formula, space group, case, method, remark, result
Cu6Fe3Mn2GeO12, "R3m, no. 160", "neutral missing Mn atom, Mn-rich limit", ML-DFT (r2SCAN), -, E_f 2.75 eV
CdCu2Sc, "Fm-3m, no. 225", (110) facet, ML-DFT (r2SCAN), -, E_vac − EF 3.95 eV
Fe0.44Zn0.26H0.17Ni0.13 glass (2.714 g/cm3), -, -, ML-DFT (r2SCAN), a learned potential made the glass, static relative permittivity 15.4
amorphous Al46P28B26 oxide, -, -, ML-DFT (r2SCAN), a learned potential made the glass, static relative permittivity 4.99
O10H18, "P21/c, no. 14", -, ML-r²SCAN+rVV10, -, conduction-band effective mass 0.58 m_e
Ta3ScSi4C2, "P4mm, no. 99", "neutral missing C atom, C-rich limit", ML-DFT (r2SCAN), -, E_f 0.74 eV
La2SrSi6, "P6/mmm, no. 191", (0001) facet, ML-DFT (r2SCAN), -, surface energy σ 0.70 J m-2
TiLa2O5, "C2/c, no. 15", (100) facet, ML-DFT (r2SCAN), -, E_vac − E_VBM 5.38 eV
Si0.6La0.18Al0.11Mg0.11O1.75 glass, -, -, an ML model of a learned potential, -, density (d) 3.19 g/cm³
Cd3BeGd4Rb4Te12, "Cmcm, no. 63", -, ML-r²SCAN+rVV10, -, hole eff. mass 0.67 m_e
I4/mcm CuAl2(101) on P-4m2 AlGaAs2(112) [zincblende (110)], -, -, ML-r²SCAN+rVV10 with HSE06 band edges, this method failed a lab check, φBn 0.85 eV
SnTiSrBaO6, "I-4m2, no. 119", calculated at 300 K, ML-DFT (r2SCAN), -, lattice thermal conductivity κl in the absence of isotopic disorder 4.3 W m⁻¹ K⁻¹
P21/m MoTe2(001) on P63mc AlN(11-20), -, -, ML-r²SCAN+rVV10, this method failed a lab check, separation work 0.43 J m-2
Pt3Sr on amorphous HfO2, -, -, ML-DFT (r2SCAN), a learned potential made the glass, unrelaxed work of adhesion 2.17 J m-2
PbTi2ThBa2O9, "P222, no. 16", -, ML-r²SCAN+U, -, shear elastic modulus 74 GPa
CrB-type VB(111)–AgMg(110) interface, -, -, ML-r²SCAN+rVV10, this method failed a lab check, ideal work of separation (W_sep) 2.59 J m-2
amorphous Si36Y31Al20Ti13 oxynitride with 28% N, -, -, an ML model of a learned potential, -, density (d) 3.77 g/cm³
Y8CAs4S3, "R-3m, no. 166", (0001) facet, ML-r²SCAN+rVV10, -, E_vac − EF 4.38 eV
Co2Al2Er, "P-3m1, no. 164", (0001) facet, ML-r²SCAN+rVV10, -, E_vac − EF 3.94 eV
In2TlMg3F15, "I4/m, no. 87", -, ML-hybrid DFT (HSE06), -, predicted VBM–CBM gap 5.46 eV
RuMgTeO6, "P42nm, no. 102", -, ML-hybrid DFT (HSE06), -, predicted VBM–CBM gap 2.27 eV
Al2Cu3Se6, "C2, no. 5", (21-1) facet, ML-DFT (r2SCAN), -, surface energy σ 0.38 J m-2
Fm-3m MgSe(100) on R-3m RbYS2(10-14), -, -, ML-r²SCAN+rVV10 with HSE06 band edges, -, valence band discontinuity ΔEv (positive if higher in MgSe) 0.62 eV
Zr4O8SH2, "P-1, no. 2", -, ML-r²SCAN+rVV10, -, shear elastic modulus 45.3 GPa
Ru3Y4, "C2/m, no. 12", -, ML-DFT (r2SCAN), -, shear elastic modulus 31.3 GPa
Se0.38Ge0.28As0.18Te0.16 glass, -, -, ML-DFT (r2SCAN), a learned potential made the glass, static relative permittivity 13.7
In0.6875Al0.3125As0.875P0.125/In0.25Ga0.75As0.75Sb0.25 heterojunction grown on GaSb(001), -, -, ML-HSE06 + spin-orbit coupling, this method failed a lab check, valence band discontinuity ΔEv (positive if higher in In0.6875Al0.3125As0.875P0.125) -0.45 eV
amorphous Co57Al20Nb23, -, -, ML-DFT (r2SCAN), a learned potential made the glass; the modulus is about 15% above a fully relaxed glass's, E 155 GPa
Pt2Ga3Zr2Mg10Y9, "R-3m, no. 166", -, ML-DFT (r2SCAN), -, shear elastic modulus 35.7 GPa
CdLiNaSiTe4, "I-4, no. 82", -, ML-hybrid DFT (HSE06), -, formation energy from the elements -0.62 eV/atom
monolayer SnSe on PtTe2, -, -, ML-r²SCAN+rVV10 with HSE06 band edges, this method failed a lab check, φBn 0.93 eV
La0.38Si0.37Y0.25O1.69 glass, -, -, an ML model of a learned potential, -, density (d) 4.80 g/cm³